CuFeBr5 (P-1); ML-r²SCAN+U; B0: 10.8 GPa
strontium gallate (SrGa2O4) (Pnma), (001) slab; ML-DFT (r2SCAN); surface energy σ: 1.03 J/m^2
KSnPS4 (Pnma), (111) surface; ML-r²SCAN+rVV10; E_vac − E_VBM: 4.96 eV
copper tantalum telluride (Cu3TaTe4) (P-42m); ML-DFT (r2SCAN); rigidity modulus: 22.6 GPa
KNaAs3 (Fmmm), (120) slab; an ML model of the study of adsorption in HSE06+D4 (starting from r²SCAN's structures); adsorption energy of hydrogen from HSE06 with the D4 dispersion correction: 0.28 eV
a-Y0.6Dy0.4O1.29N0.14–ML WSe2 interface; ML-r²SCAN with hybrid band edges (remark: a learned potential made the glass; this method failed a lab check; 4f levels left out); conduction band offset (barrier for electrons): 2.63 eV
ScH2I (R-3m), at 300 K; ML-r²SCAN+rVV10; lattice contribution to thermal conductivity in the isotopically pure limit: 6.1 W/(m·K)
LaAg4CuSn2 (R-3m); ML-DFT (r2SCAN); estimated VBM–CBM gap: 0.00 eV
junction between InxGa1−xAs (x = 0.9375) and Ga0.5625Al0.4375As0.5P0.5, (001) orientation, at the in-plane lattice constant of InAs; ML-HSE06 + spin-orbit coupling (remark: this method failed a lab check); barrier height for holes going from In0.9375Ga0.0625As to Ga0.5625Al0.4375As0.5P0.5: -0.02 eV
BeZnSi2As4 (I-4), Pd-for-Zn substitution (PdZn); an ML model of the study of a defect (r²SCAN, against HSE06's band edges) (remark: further charges may be stable); ΔEf of the defect at midgap under optimal growth conditions for its formation: 1.25 eV
ordered Sn0.25Si0.75O2 (Immm), Si self-interstitial (Si_{i}); ML-r²SCAN with HSE06 band edges (remark: further charges may be stable); transition level ε(+/0) measured from the VBM: 4.18 eV
Li3MnSb3Te7 (R3m); ML-DFT (r2SCAN); E_f: -0.52 eV/atom